{"compound": "a-(SiO2)0.681(CaO)0.255(Al2O3)0.064", "method": "ML-r²SCAN+rVV10", "remark": "a learned potential made the glass", "material density [g/cm³]": 2.57}
{"compound": "crystalline TaW gate on SiO2", "method": "ML-r²SCAN", "remark": "a learned potential made the glass", "unrelaxed work of separation [J m-2]": 2.32}